Machine-learning estimates, not calculations

Pm-3m ScAl3(110) on Pmc21 InGaN2(100) [wurtzite (11-20)] by ML-predicted r2SCAN+rVV10 (remark: this method failed a lab check: work of separation) => W_sep 2.41 J/m^2
P63/mcm Sc5Ge3(0001) on Fm-3m PtSn2(111) by ML-predicted r2SCAN+rVV10 => W_sep 2.43 J/m^2
trigonal CaMg2Bi2(0001)/trigonal BaMg2Sb2(0001) junction by ML-predicted r2SCAN+rVV10 => W_sep 1.27 J/m^2
Fm-3m CaO(100) on P42/mnm GeO2(110) by ML-predicted r2SCAN+rVV10 => W_sep 0.7 J/m^2
hexagonal NiSb(10-10)/orthorhombic Cs2P3(100) junction by ML-predicted r2SCAN+rVV10 (remark: this method failed a lab check: work of separation) => W_sep 0.49 J/m^2
Im-3m Mo(100) on Pmmn CuTe(001) by ML-predicted r2SCAN+rVV10 => W_sep 2.31 J/m^2
hexagonal Ti2GaC(0001)/C15 HfMo2(111) junction by ML-predicted r2SCAN+rVV10 => W_sep 5.48 J/m^2
orthorhombic Ca3GeO(121)/cubic Cu3TaS4(110) junction by ML-predicted r2SCAN+rVV10 => W_sep 1.47 J/m^2
trigonal La2O2Se(01-11)/rhombohedral RbSmSe2(10-11) junction by ML-predicted r2SCAN+rVV10 => W_sep 0.67 J/m^2
cubic YN(100)/hexagonal BaNiO3(11-20) junction by ML-predicted r2SCAN+rVV10 => W_sep 1.26 J/m^2
tetragonal Zr3Ge(100)/Cu3Au-type PaIr3(100) junction by ML-predicted r2SCAN+rVV10 => W_sep 5.19 J/m^2
MAX-phase Ti2AlN(0001)/1:2 ordered perovskite Ba3MgNb2O9(0001) junction by ML-predicted r2SCAN+rVV10 (remark: this method failed a lab check: work of separation) => W_sep 1.86 J/m^2
interface between Y(0001) and sinoite-type Si2N2O(110) by ML-predicted r2SCAN+rVV10 (remark: this method failed its lab check) => W_sep 2.77 J/m^2
orthorhombic VB(010)/tetragonal ZnGa2Te4(100) junction by ML-predicted r2SCAN+rVV10 (remark: this method failed a lab check: work of separation) => W_sep 2.29 J/m^2
P42/mnm ZnSb2O6(100) on Fm-3m CdO(100) by ML-predicted r2SCAN+rVV10 => W_sep 0.83 J/m^2
orthorhombic Y3TaO7(100)/cubic GaSb(110) junction by ML-predicted r2SCAN+rVV10 => W_sep 0.59 J/m^2